Task: estimate the ML-DFT-r2SCAN result for the (001) face of Fe5MoRu4 (C2221, no. 20).
Answer: electron work function 4.6 eV

Q: What does ML-r2SCAN+rVV10 with HSE06 band edges give for the rock-salt NdTe(100)/trigonal BaMg2Sb2(10-11) interface (remark: this method failed a lab check; 4f levels left out)?
A: The Schottky barrier to the conduction band is 0.2 eV.

Q: What does ML-r2SCAN+rVV10 give for the (100) surface of Y4GeSeS2 (P2/m)?
A: The surface energy σ is 1.0 J/m^2.

Q: What does ML-DFT-HSE06 give for MnGaCl6 (C2, no. 5)?
A: The predicted band gap Eg is 1.5 eV.

Task: estimate the ML-r2SCAN+rVV10 result for Sr2La2GeS3 (Pmma, no. 51).
Answer: predicted band gap Eg 0.0 eV

Q: What does ML-DFT-r2SCAN give for Dy2O2Se (P-3m1, no. 164) (remark: 4f levels left out)?
A: The predicted band gap Eg is 2.5 eV.

Q: What does ML-r2SCAN+rVV10 with HSE06 band edges give for Fm-3m Au(110) on Ibam Na3AgO2(110) (remark: this method failed a lab check)?
A: The Schottky barrier to the conduction band is 1.5 eV.

Task: estimate the ML-r2SCAN+rVV10 with HSE06 band edges result for the single-layer GaTe/AuAl2(111) interface (remark: this method failed a lab check).
Answer: Schottky barrier to the conduction band 0.6 eV

Task: estimate the ML-r2SCAN+rVV10 result for Rb2TlF5 (I4mm, no. 107).
Answer: effective mass of holes 5 mₑ

Q: What does ML-DFT-r2SCAN give for InCuF6 (R-3)?
A: The predicted band gap Eg is 2.1 eV.

Q: What does ML-DFT-r2SCAN give for HgAl2GeSb4 (I-42m, no. 121)?
A: The low-frequency dielectric constant is 17.

Q: What does ML-r2SCAN+rVV10 give for a bilayer of KZr2O4(OH) (remark: this method failed a lab check)?
A: The separation work is 0.45 J/m^2.

Q: What does ML-DD-RSH-CAM give for an interstitial hydrogen atom (H(i)) in Na3TaSe4 (P-43m, no. 215) (remark: further charges may be stable)?
A: The (0/+) thermodynamic transition level above the valence band edge is 2.6 eV.

Q: What does ML-r2SCAN+rVV10 give for TlSe2 (P-1, no. 2)?
A: The effective mass of holes is 0.7 mₑ.

Q: What does ML-DFT-r2SCAN give for the (0001) face of Hf3CoC2 (R-3m, no. 166)?
A: The surface energy σ is 2.1 J/m^2.

Task: estimate the ML-r2SCAN+rVV10 result for tetragonal TaMoN(001)/cubic AlP(111)A, lattice match 2 (remark: this method failed a lab check).
Answer: interface separation energy 1.6 J/m^2

Task: estimate the ML-DFT-r2SCAN result for the (100) face of Y3ScAg4 (P4/mmm, no. 123).
Answer: electron work function 3.6 eV

Task: estimate the ML-r2SCAN+rVV10 result for amorphous Si71La22B7 oxide (remark: a learned potential made the glass).
Answer: density ρ 3.3 g/cm³

Task: estimate the ML-r2SCAN+rVV10 result for the (111) face of Na2SnTe3 (P-4m2, no. 115).
Answer: electron work function 4.7 eV

Task: estimate the ML-DFT-r2SCAN result for the (110) face of BaUPO2 (Cmcm, no. 63).
Answer: surface energy σ 0.8 J/m^2

Q: What does ML-DFT-HSE06 give for substitutional tin on the antimony site (SnSb) in lithium hexafluoroantimonate (LiSbF6) (R-3, no. 148) (remark: further charges may be stable)?
A: The (0/+) thermodynamic transition level above the valence band edge is 1.2 eV.

Task: estimate the ML-r2SCAN+rVV10 result for monolayer h-BN on Bi(0001).
Answer: unrelaxed W_sep 0.2 J/m^2

Task: estimate the ML-DFT-r2SCAN result for Mg7Au (Fm-3m).
Answer: formation energy -0.1 eV per atom

Task: estimate the ML-r2SCAN+rVV10 result for a bilayer of GaNH3F3 (remark: this method failed a lab check).
Answer: separation work 0.54 J/m^2